Learned estimates of DFT results (not first-principles results):

Task: estimate the ML-r2SCAN+rVV10 shifted to the HSE06 gap result for MgLaPS (space group R3m, No. 160).
Answer: birefringence Δn at long wavelengths 0.096

Q: What does ML-r2SCAN shifted to the HSE06 gap give for ZnBeTe2 (space group R3m, No. 160)?
A: The birefringence Δn at long wavelengths is 0.030.

Q: What does ML-r2SCAN shifted to the HSE06 gap give for Li6Ta3Nb4Al2S18O5 (space group P-1, No. 2)?
A: The birefringence Δn at long wavelengths is 0.49.

Task: estimate the ML-r2SCAN+rVV10 shifted to the HSE06 gap result for P4As4Cl8 (space group P42/n, No. 86).
Answer: birefringence Δn at long wavelengths 0.086

Q: What does ML-r2SCAN shifted to the HSE06 gap give for Ba2MgO3 (space group C2/c, No. 15)?
A: The birefringence Δn at long wavelengths is 0.0214.

Task: estimate the ML-r2SCAN shifted to the HSE06 gap result for ScPaGe2Se8 (space group I-4m2, No. 119).
Answer: birefringence Δn at long wavelengths 0.140

Q: What does ML-r2SCAN shifted to the HSE06 gap give for YLuFe2O6 (space group Cccm)?
A: The birefringence Δn at long wavelengths is 0.044.

Q: What does ML-r2SCAN shifted to the HSE06 gap give for Li3Sc3HfS8 (space group P-1, No. 2)?
A: The birefringence Δn at long wavelengths is 0.166.

Q: What does ML-r2SCAN+U shifted to the HSE06 gap give for MgSc4CdFe4Ni2O16 (space group P21, No. 4)?
A: The birefringence Δn at long wavelengths is 0.038.

Q: What does ML-r2SCAN shifted to the HSE06 gap give for Sc2WO4(SeO3)2 (space group Pnma, No. 62)?
A: The birefringence Δn at long wavelengths is 0.080.

Q: What does ML-r2SCAN shifted to the HSE06 gap+SOC give for LuBiBr6 (space group C2)?
A: The birefringence Δn at long wavelengths is 0.059.

Task: estimate the ML-r2SCAN+rVV10 shifted to the HSE06 gap result for Na4AlNH4 (space group Imm2, No. 44).
Answer: birefringence Δn at long wavelengths 0.032